Machine-learning estimates, not calculations

surrogate r2SCAN run on CdTe (space group F-43m), N migration by the interstitial mechanism, zinc-blende, charge +1 finished: migration barrier = 0.82 eV
ML-predicted r2SCAN run on ZrN (space group #225), diffusion of the Na_N-Va_N complex, rock-salt finished: migration barrier = 3.57 eV
ML-predicted HSE06 run on AlAs, migration of the Zr interstitial, 2+ charge state finished: migration barrier = 1.87 eV
ML-r2SCAN run on Si3N4 (space group #176), diffusion of the As_N-Va_N complex, β-phase, 3+ charge state finished: migration barrier = 3.79 eV
surrogate r2SCAN run on Si, diffusion of the Co_Si-Va_Si complex, 1+ charge state finished: migration barrier = 1.37 eV
ML-r2SCAN run on Al2O3 (space group R-3c), Te migration by the interstitial mechanism, corundum, charge +2 finished: migration barrier = 2.36 eV
ML-estimated r2SCAN run on YOF (space group #166), migration of the Ti interstitial, rhombohedral, 2+ charge state finished: migration barrier = 2.02 eV
estimated HSE06 run on CaF2 (space group #225), migration of the Sn interstitial, fluorite-type, neutral charge state finished: migration barrier = 0.77 eV
ML-r2SCAN run on Mo, diffusion of the C_Mo-Va_Mo complex finished: migration barrier = 1.5 eV
ML-HSE06 run on ZrSiO4 (space group #141), diffusion of the As_O-Va_O complex, zircon-type, 3+ charge state finished: migration barrier = 2.59 eV
estimated r2SCAN run on GaP, migration of the Na interstitial, 1+ charge state finished: migration barrier = 1.03 eV
estimated r2SCAN run on HfO2 (space group #14), diffusion of the Si_O-Va_O complex, monoclinic, 2- charge state finished: migration barrier = 3.4 eV
estimated r2SCAN run on Ga2O3 (space group #12), diffusion of the C_O-Va_O complex, β-phase, 2+ charge state finished: migration barrier = 2.35 eV
ML-predicted r2SCAN run on C (space group #227), diffusion of the I_C-Va_C complex, diamond-cubic, 1+ charge state finished: migration barrier = 10.47 eV
surrogate r2SCAN run on ordered In0.5Ga0.5As (space group #115), migration of the Li interstitial, ordered zinc-blende, 1+ charge state finished: migration barrier = 0.48 eV
estimated r2SCAN run on Cu2O (space group Pn-3m), N migration by the interstitial mechanism, cuprite, charge 0 finished: migration barrier = 1.09 eV
surrogate r2SCAN run on Ir, diffusion of the F_Ir-Va_Ir complex finished: migration barrier = 1.52 eV
estimated r2SCAN run on BAs (space group #216), diffusion of the Ba_B-Va_B complex, zinc-blende, 4- charge state finished: migration barrier = 3.75 eV
ML-predicted r2SCAN run on ZnS (space group #216), migration of the Sb interstitial, zinc-blende, 2+ charge state finished: migration barrier = 0.87 eV
ML-predicted r2SCAN run on SiC (space group P63mc), Hf migration by the vacancy mechanism, 4H, on C's site, paired with a vacancy of C, charge -2 finished: migration barrier = 4.33 eV
ML-estimated HSE06 run on TiO2 (space group #136), migration of the Mo interstitial, rutile, 2+ charge state finished: migration barrier = 1.74 eV
ML-predicted HSE06 run on LiTaO3 (space group #161), migration of the Si interstitial, rhombohedral, 4+ charge state finished: migration barrier = 2.62 eV
surrogate r2SCAN run on GaN, migration of the Zr interstitial, 2+ charge state finished: migration barrier = 1.62 eV
estimated r2SCAN run on La2O3 (space group #164), migration of the Te interstitial, hexagonal, neutral charge state finished: migration barrier = 0.7 eV